Task: estimate the ML-r²SCAN+rVV10 with HSE06 band edges result for the rhombohedral Ge4As2Te7(0001)/tin selenide (100) [Pnma] heterojunction.
Answer: valence offset (film less substrate) 0.26 eV

Task: estimate the ML-r²SCAN+rVV10 result for Fm-3m K2Se(110) on P-3m1 La2O2S(01-11) (remark: this method failed a lab check).
Answer: work of separation 0.43 J/m²

Task: estimate the ML-DFT (r2SCAN) result for Fe37B30Ta23Ni10 glass (remark: a learned potential made the glass).
Answer: formation energy -0.10 eV/atom

Q: What does ML-r²SCAN+rVV10 give for amorphous Si0.78La0.22O0.702N0.792 (remark: a learned potential made the glass)?
A: The formation energy is -2.11 eV/atom.

Task: estimate the ML-r²SCAN+U result for K4CuZn3F12 [I4/mmm, tetragonal].
Answer: electron effective mass 9.0 m_e

Q: What does ML-DFT (r2SCAN) give for the (01-11) surface of HfTiInTe [P-3m1]?
A: The work function is 3.96 eV.

Q: What does ML-r²SCAN+rVV10 give for amorphous Ga31In41Te12Se16 (remark: a learned potential made the glass)?
A: The Young's modulus is 43.5 GPa.

Task: estimate the ML model of the study of a defect (r²SCAN+rVV10, against HSE06's band edges, with one trapped carrier's self-interaction removed) result for Sb on Cl's site in LaPoCl [Pnma] (remark: further charges may be stable).
Answer: defect's formation energy in mid-gap, under the growth that favours it 1.09 eV

Q: What does ML-hybrid DFT (HSE06) give for CaMg2As2(0001) surface [P-3m1, trigonal] (from the bulk band edges)?
A: The ionization potential is 3.84 eV.

Q: What does ML-DFT (r2SCAN) give for ZrTiC2 [Imm2, orthorhombic]?
A: The formation energy is -0.86 eV/atom.

Q: What does an ML model of a dielectric-dependent hybrid+SOC give for the interface of BaHfxGe1−xO3 (x = 0.5) with potassium niobate, coherently strained to (001)-oriented Ba0.5Pb0.5Sn0.5Ti0.5O3 (remark: this method failed a lab check)?
A: The hole barrier from the first layer into the second is -0.36 eV.

Q: What does ML-DFT (PBEsol) give for Mn9Al3InMo6Pt8 [P63/mmc, hexagonal]?
A: The predicted band gap is 0.00 eV.

Task: estimate the ML-DFT (r2SCAN) result for BaSr2V2O8 [I41/amd, tetragonal].
Answer: predicted band gap 4.10 eV

Task: estimate the ML-DFT (r2SCAN) result for crystalline Al3TaC4 on an a-ZrO2 substrate (remark: a learned potential made the glass; this method failed a lab check).
Answer: effective work function 3.73 eV

Task: estimate the ML-r²SCAN+rVV10 result for amorphous Te54Ge15S31 (remark: a learned potential made the glass).
Answer: Young's modulus 18.1 GPa

Q: What does ML-r²SCAN+rVV10 give for GeS5 [P1]?
A: The hole mass is 2.06 m_e.

Q: What does ML-r²SCAN+rVV10 give for trigonal zirconium ditelluride (0001)/cubic manganese selenide (100) (remark: this method failed a lab check)?
A: The work of separation is 0.41 J/m².

Task: estimate the ML-r²SCAN+rVV10 with HSE06 band edges result for gold(001) on top of rock salt-structured sodium fluoride (110).
Answer: electron barrier 4.48 eV

Task: estimate the ML-r²SCAN with hybrid band edges result for the a-Si0.6Zn0.4O1.6/4H-SiC interface (remark: a learned potential made the glass; this method failed a lab check).
Answer: electron barrier 0.98 eV

Task: estimate the ML-DFT (r2SCAN) result for the (011) surface of Ba2ZnAlSi2As5S [P1].
Answer: surface energy 0.54 J/m2

Task: estimate the ML-r²SCAN+U result for CuFe2(AsO4)2 [P-1, triclinic].
Answer: hole mass 13.9 m_e

Task: estimate the ML-DFT (r2SCAN) result for Sc5CdAl5 [P4212, tetragonal].
Answer: bulk modulus 81 GPa

Q: What does ML-DFT (r2SCAN) give for BaAu2SiSe4 [I222, orthorhombic]?
A: The formation energy is -0.86 eV/atom.

Q: What does ML-r²SCAN+rVV10 give for SrYCuTe3(001) surface [Pnma, orthorhombic]?
A: The surface energy is 0.58 J/m2.